Surrogate-model predictions

Nb3S4(10-10) (P6_3/m) on MgCN2(01-12) (R-3m); ML-estimated r2SCAN+rVV10 (remark: this method failed a lab check: work of separation); work of separation per unit area 0.86 J m-2
Hf(0001) (P6_3/mmc) on GaF3(10-14) (R-3c); ML-estimated r2SCAN+rVV10 (remark: this method failed a lab check: work of separation); work of separation per unit area 3.53 J m-2
LaCd(100) (Pm-3m) on Sr3As4(110) (Fdd2); ML-estimated r2SCAN+rVV10 (remark: this method failed a lab check: work of separation); work of separation per unit area 2.19 J m-2
AgMg(110) on BaO(110) (rock salt structure); ML-estimated r2SCAN+rVV10 (remark: this method failed a lab check: a work of adhesion's change between two substrates); interface separation energy 1.02 J m-2
R-3m Pt3Te4(0001) on I-42d CuInSe2(101); ML-estimated r2SCAN+rVV10 (remark: this method failed a lab check: work of separation); work of separation per unit area 0.37 J m-2
AlB2(10-12) (P6/mmm) on Zn2SnO4(001) (Imma) [spinel (100)]; ML-estimated r2SCAN+rVV10 (remark: this method failed a lab check: work of separation); work of separation per unit area 2.24 J m-2
Ir2P(100) (Fm-3m) on CuAl2(101) (I4/mcm); ML-estimated r2SCAN+rVV10; work of separation per unit area 5.18 J m-2
GdAlO3(001) (Pnma) on Xe(100) (Fm-3m); ML-estimated r2SCAN+rVV10; work of separation per unit area 0.18 J m-2
Hf(0001) (P6_3/mmc) on PbBr2(001) (Pnma); ML-estimated r2SCAN+rVV10 (remark: this method failed a lab check: work of separation); work of separation per unit area 1.83 J m-2
I4/m Nb5Te4(100) on Pm-3m ZrRu(100); ML-estimated r2SCAN+rVV10; work of separation per unit area 2.2 J m-2
Ti2Se(100) (Pnnm) on NiB(010) (Cmcm); ML-estimated r2SCAN+rVV10; work of separation per unit area 2.91 J m-2
Ge(110) (Fd-3m) on RbNdSe2(10-11) (R-3m); ML-estimated r2SCAN+rVV10; work of separation per unit area 0.71 J m-2
I4/mcm Ir3Si(101) on Pna21 BeSiN2(010); ML-estimated r2SCAN+rVV10 (remark: this method failed a lab check: work of separation); work of separation per unit area 2.79 J m-2
P63/mmc Ti2InN(0001) on Im-3m Mo(111); ML-estimated r2SCAN+rVV10; work of separation per unit area 4.5 J m-2
I4/mmm TaNi2(001) on I41/a BaAu2O4(101); ML-estimated r2SCAN+rVV10 (remark: this method failed a lab check: work of separation); work of separation per unit area 2.35 J m-2
NiSi2(111) (Fm-3m) on MgI2(0001) (P-3m1); ML-estimated r2SCAN+rVV10 (remark: this method failed a lab check: work of separation); work of separation per unit area 0.28 J m-2
Ru(0001) bonded to YAlO3(010); ML-estimated r2SCAN+rVV10 (remark: this method failed a lab check: a work of adhesion's change between two substrates); interface separation energy 2.31 J m-2
Fd-3m LaRh2(100) on Pm-3m Ti3AlN(110); ML-estimated r2SCAN+rVV10; work of separation per unit area 4.1 J m-2
R-3m CaUO4(01-12) on P63mc GaN(10-10); ML-estimated r2SCAN+rVV10; work of separation per unit area 1.14 J m-2
HoMg(100) (Pm-3m) on CdS(110) (F-43m); ML-estimated r2SCAN+rVV10 (remark: this method failed a lab check: work of separation); work of separation per unit area 2.34 J m-2
Co2Al9(001) (P2_1/c) on Hf3AlN(001) (Cmcm); ML-estimated r2SCAN+rVV10; work of separation per unit area 3.16 J m-2
AuZn(100) (Pm-3m) on TaB(111) (Cmcm); ML-estimated r2SCAN+rVV10; work of separation per unit area 3.09 J m-2
P21/c NdS2(100) on P4mm PbTiO3(100); ML-estimated r2SCAN+rVV10; work of separation per unit area 1.4 J m-2
Ni2Si(100) (Pnma) on Ca3V2O8(100) (C2/m); ML-estimated r2SCAN+rVV10 (remark: this method failed a lab check: work of separation); work of separation per unit area 1.27 J m-2